Within ML-DFT-HSE06, a nitrogen-for-oxygen substitution (N_O) in Ba5O6Sr (#12) (remark: further charges may be stable) is found to have a (0/-1) charge transition level above the VBM of 2.2 eV.
A missing oxygen atom (v_O) in Al4Ge3O12 (#12) was studied in ML-DFT-HSE06 (remark: further charges may be stable), where its (0/-1) charge transition level above the VBM equals 5.3 eV.
Within ML-DFT-HSE06, a gallium-for-phosphorus substitution (Ga_P) in CdP2 (#96) (remark: further charges may be stable) is found to have a (0/-1) charge transition level above the VBM of 1.0 eV.
Within ML-DD-RSH-CAM, silicon on the barium site (Si_Ba) in BaO3Si (#14) (remark: further charges may be stable) is found to have a (0/-1) charge transition level above the VBM of 6.8 eV.
Within ML-DFT-HSE06, Zr on Ag's site in KBaZrAgTe7 (P21/m) (remark: further charges may be stable) is found to have a (0/-1) charge transition level above the VBM of 0.8 eV.
Within ML-r²SCAN with HSE06 band edges, tellurium on the cadmium site (Te_Cd) in CdMnTe3Zn (#44) (remark: further charges may be stable) is found to have a (0/-1) charge transition level above the VBM of 1.4 eV.
Within ML-DFT-HSE06, arsenic on the tin site (As_Sn) in As2BeSn (#122) (remark: further charges may be stable) is found to have a (0/-1) charge transition level above the VBM of 1.1 eV.
Within ML-DFT-HSE06, Sr on Cs's site in CsCu2PS4 (Pmn21) (remark: further charges may be stable) is found to have a (0/-1) charge transition level above the VBM of 2.3 eV.
K on Ba's site in BaSi2O5 (Pnma) was studied in ML-r²SCAN with HSE06 band edges (remark: further charges may be stable), where its (0/-1) charge transition level above the VBM equals 1.8 eV.
Interstitial H in CaAgSb (Pnma) was studied in ML-DD-RSH-CAM (remark: further charges may be stable), where its (0/-1) charge transition level above the VBM equals 0.0 eV.
Within ML-r²SCAN with HSE06 band edges, an iodine-for-tellurium substitution (I_Te) in RuTe2 (#58) (remark: further charges may be stable) is found to have a (0/-1) charge transition level above the VBM of 0.9 eV.
Within ML-r²SCAN with HSE06 band edges, a missing nickel atom (v_Ni) in CuNiO2 (#166) (remark: further charges may be stable) is found to have a (0/-1) charge transition level above the VBM of 0.5 eV.
Within ML-DFT-HSE06, a gold-for-magnesium substitution (Au_Mg) in LaMg2N4Nb (#31) (remark: further charges may be stable) is found to have a (0/-1) charge transition level above the VBM of 1.4 eV.
A fluorine interstitial (F_i) in F2Sr (#225) was studied in ML-r²SCAN with HSE06 band edges (remark: further charges may be stable), where its (0/-1) charge transition level above the VBM equals 2.2 eV.
An antimony-for-tin substitution (Sb_Sn) in P4SiSnZn2 (#82) was studied in ML-r²SCAN with HSE06 band edges (remark: further charges may be stable), where its (0/-1) charge transition level above the VBM equals 1.8 eV.
A carbon-for-sulfur substitution (C_S) in BS2 (#14) was studied in ML-r²SCAN+rVV10 with HSE06 band edges (remark: further charges may be stable), where its (0/-1) charge transition level above the VBM equals 2.0 eV.
Within ML-r²SCAN+rVV10 with HSE06 band edges, tellurium on the protactinium site (Te_Pa) in Na16Pa8RbTe32Tl7 (#2) (remark: further charges may be stable) is found to have a (0/-1) charge transition level above the VBM of 0.8 eV.
Li on Zn's site in Zn2TeO (Cm) was studied in ML-DFT-HSE06 (remark: further charges may be stable), where its (0/-1) charge transition level above the VBM equals 0.0 eV.
A chlorine-for-sulfur substitution (Cl_S) in Al4P6S18 (#5) was studied in ML-DD-RSH-CAM (remark: further charges may be stable), where its (0/-1) charge transition level above the VBM equals 2.1 eV.
Within ML-r²SCAN+rVV10 with HSE06 band edges, a nitrogen-for-selenium substitution (N_Se) in AuBaLaS2Se (#63) (remark: further charges may be stable) is found to have a (0/-1) charge transition level above the VBM of 0.5 eV.
Within ML-DFT-HSE06, Cr on Te's site in Ge(TeO3)2 (P21/c) (remark: further charges may be stable) is found to have a (0/-1) charge transition level above the VBM of 2.4 eV.
Fe on Ca's site in Ca3GeO (Pm-3m) was studied in ML-DFT-HSE06 (remark: further charges may be stable), where its (0/-1) charge transition level above the VBM equals 0.3 eV.
A nitrogen-for-selenium substitution (N_Se) in Se3Zr (#11) was studied in ML-DD-RSH-CAM (remark: further charges may be stable), where its (0/-1) charge transition level above the VBM equals 0.5 eV.
Within ML-DD-RSH-CAM, a tantalum-for-yttrium substitution (Ta_Y) in Ba2C2F3O6Y (#60) (remark: further charges may be stable) is found to have a (0/-1) charge transition level above the VBM of 8.3 eV.